Surrogate-model predictions

Crystal  Symmetry  System  Method  Remark  Result
monoclinic hafnium(IV) oxide  -  Ag_i migration, q = 0  estimated hybrid DFT (HSE06)  -  migration barrier 2.14 eV
α-aluminum(III) oxide  #167  (Zn_Al + K_i) complex  ML-hybrid DFT (HSE06)  shallow levels aren't counted  trap depth Ec − Et (2−/0) 0.28 eV
zincblende gallium monoarsenide  -  (Ga_As + P_Ga) complex  ML-predicted hybrid DFT (HSE06)  shallow levels aren't counted  trap level Et − Ev (0/+) 0.11 eV
α-quartz SiO2  P3221  Ca on Si's site next to interstitial Na  surrogate hybrid DFT (HSE06)  shallow levels aren't counted  trap level Et − Ev (0/+) 1.57 eV
monoclinic zirconium(IV) oxide  -  diffusion of Zr-site Mn via Zr vacancies, q = -3  ML-predicted DFT (r2SCAN)  -  migration barrier 2.75 eV
zincblende indium monophosphide  #216  (Y_In + O_i) complex  estimated hybrid DFT (HSE06)  -  pair binding energy for EF at the VBM (isolated defects minus complex) 0.32 eV
zincblende Si0.5Ge0.5  #216  (Bi_Ge + P_Ge) complex, ordered alloy phase  ML-predicted hybrid DFT (HSE06)  -  pair binding energy for neutral defects (isolated defects minus complex) 0.19 eV
2H-WS2  P63/mmc  Si on W's site next to Ta on W's site  ML-estimated hybrid DFT (HSE06)  shallow levels aren't counted  trap depth Ec − Et (3−/2−) 0.24 eV
hexagonal lanthanum sesquioxide  #164  (Ag_La + V_La) complex  ML-predicted hybrid DFT (HSE06)  shallow levels aren't counted  trap level Et − Ev (3−/2−) 1.61 eV
wurtzite ZnO  P63mc  Mo on Zn's site next to Sn on Zn's site  ML-hybrid DFT (HSE06)  -  pair binding energy for Mo_Zn^• + Sn_Zn^• + e⁻ -> (Mo_Zn–Sn_Zn)^• (isolated defects minus complex) 0.23 eV
ZnTe  F-43m  C migration by the interstitial mechanism, zinc-blende, charge 0  ML-estimated DFT (r2SCAN)  -  migration barrier 0.62 eV
diamond cubic Si  Fd-3m  Re on Si's site next to interstitial Mn  surrogate hybrid DFT (HSE06)  -  pair binding energy for neutral defects (isolated defects minus complex) 1.17 eV
4H-carborundum  -  (Al_Si + I_Si) complex  ML-predicted hybrid DFT (HSE06)  -  pair binding energy for Al_Si′ + I_Si^••• -> (Al_Si–I_Si)^•• (isolated defects minus complex) 1.2 eV
monoclinic gallium sesquioxide  -  (Ga_i + Li_i) complex  ML-estimated hybrid DFT (HSE06)  -  pair binding energy for neutral defects (isolated defects minus complex) -0.02 eV
zincblende gallium monophosphide  -  (Mg_Ga + F_i) complex  ML-estimated hybrid DFT (HSE06)  shallow levels aren't counted  trap level Et − Ev (2−/0) 0.86 eV
wurtzite BeO  P63mc  I on O's site next to interstitial H  estimated hybrid DFT (HSE06)  -  pair binding energy for I_O^• + H_i′ -> (I_O–H_i)^× (isolated defects minus complex) 1.52 eV